Si2Ge2WO11 (space group C2/c)
functional: ML-hybrid DFT (HSE06)
predicted band gap: 4.39 eV

CsBa2Nb2O6(BO3) (space group P-421m)
functional: ML-hybrid DFT (HSE06)
predicted band gap: 3.35 eV

Cs2Cu2Se6S (space group Cmcm)
functional: ML-hybrid DFT (HSE06)
predicted band gap: 1.21 eV

MgTa2Co3Sb3 (space group Cc)
functional: ML-hybrid DFT (HSE06)
predicted band gap: 1.57 eV

AgHgGaTe3 (space group C222_1)
functional: ML-G0W0 with spin-orbit coupling
predicted band gap: 0.61 eV

Mo2SbO6 (space group C2/c)
functional: ML-hybrid DFT (HSE06)
predicted band gap: 0.14 eV

SrNi2Ag4P4Au18 (space group R3m)
functional: ML-hybrid DFT (HSE06)
predicted band gap: 0.00 eV

Cs2K2MgIn2As4 (space group Pccm)
functional: ML-hybrid DFT (HSE06)
predicted band gap: 1.45 eV

K2Pt3Ge4 (space group I4/mmm)
functional: ML-hybrid DFT (HSE06)
predicted band gap: 0.00 eV

TiPtPb (space group F-43m)
functional: ML-HSE06 with spin-orbit coupling
predicted band gap: 1.06 eV

Sr6Pd5O15 (space group C2)
functional: ML-hybrid DFT (HSE06)
predicted band gap: 2.60 eV

Si16H19CrP2 (space group P-1)
functional: ML-hybrid DFT (HSE06)
predicted band gap: 1.89 eV

BaAgCr2O8 (space group P-1)
functional: ML-hybrid DFT (HSE06)
predicted band gap: 1.76 eV

ZrAs(PO4)3 (space group R3c)
functional: ML-hybrid DFT (HSE06)
predicted band gap: 5.28 eV

Li2CdTiTe4 (space group I-42m)
functional: ML-hybrid DFT (HSE06)
predicted band gap: 1.70 eV

SrZrTeO6 (space group P-31c)
functional: ML-hybrid DFT (HSE06)
predicted band gap: 4.79 eV